Machine-learned estimates follow: all values approximate what the named method would give, and none is a calculation or measurement. Some random noise has been added.

For the interfacial dopant segregation energy for a single N atom replacing Ge at the plane of contact between amorphous Ti0.8Zr0.2O2 and Ge(001) (remark: an idealized interface; a learned potential made the glass), the ML-predicted r2SCAN value is -1.2 eV.
We consider the dopant-decorated vacancy Ga3V in silicon with an extra Cl atom between lattice sites attached (remark: all defects neutral), for which the ML-predicted HSE06 stepwise interstitial binding energy is 4.96 eV.
We report the ML-predicted r2SCAN segregation energy (best interface site versus semiconductor bulk, negative values favour pile-up) for the Mo/Si(001) interface with a single Mn interstitial (remark: an idealized interface) as -1.9 eV.
ML-predicted r2SCAN | the Li_i defect at the boundary between Si(110) and a film of Sn (white tin) (remark: an idealized interface) | solute segregation energy (energy with the dopant at its preferred interface site less that with it in the semiconductor) | about -0.56 eV
The ML-predicted HSE06 result for the pairing energy (isolated neutral defects minus neutral pair, positive if bound) of Cd at a site normally held by Hf with C on the O sublattice as its nearest neighbour in HfO2 (Pca21) is about 2.1 eV.
We report the ML-predicted r2SCAN relaxed adhesion energy (work per area to split the interface, minimized over which surface keeps the impurity) for Ru(0001) in contact with HfO2(-111) (baddeleyite structure) across an interface containing Cl impurities at 4.6e14 cm⁻² (remark: not checked against measurements) as 0.02 J/m2.
In ML-predicted r2SCAN, the impurity-modified work of separation associated with Cr(110) in contact with Ti-ended Ti5Si3(0001) (Mn5Si3 structure) across an interface containing S at 11.8 atoms per nm² (remark: not checked against measurements) is 2.5 J/m2.
For a system consisting of a substitutional Bi atom at the interface of Si(111) with an overlayer of IrO2 (remark: an idealized interface), the ML-predicted r2SCAN segregation energy is -2.3 eV.
The table lists the ML-predicted r2SCAN relaxed work of separation (impurity left on the energetically preferred surface) for the Ir(111)-on-In2O3(0001) (corundum structure) interface carrying 0.85 ML of F (remark: not checked against measurements) as about 0.57 J/m2.
Within the ML-predicted HSE06 approximation, the pairing energy (isolated neutral defects minus neutral pair, positive if bound) for SrTiO3 (I4/mcm) with the Si_O substitutional defect sitting right next to substitutional Nb on the Sr site takes the value about 4.1 eV.
The ML-predicted HSE06 functional places the pair binding strength (energy by which the neutral pair lies below its separate neutral constituents) for Pd on the Si sublattice and one Pd atom in an interstitial position side by side in SiGe, ordered as zinc blende (the real alloy is random) at 1.9 eV.
Q: What is the ML-predicted r2SCAN bulk-to-interface segregation energy for the Be_Ge substitutional defect at the interface of TiSi on Ge(111) (remark: an idealized interface)? A: -0.64 eV.
Property: pair binding energy (neutral charge states, negative if unbound); system: Bi on the Al sublattice as a nearest neighbour of Re at a site normally held by Al in zinc-blende AlAs; ML-predicted HSE06 value: 1.06 eV.
Evaluating the pair binding energy (neutral charge states, negative if unbound) for the nearest-neighbour pair of Bi substituting for O and Hf at an interstitial site in In2O3 with ML-predicted HSE06 gives 0.9 eV.
In ML-predicted r2SCAN, the dopant segregation energy (best interface site relative to the semiconductor interior, negative if the interface is preferred) associated with the Al interstitial where CuGa2 meets Ge(110) (remark: an idealized interface) is -2.1 eV.
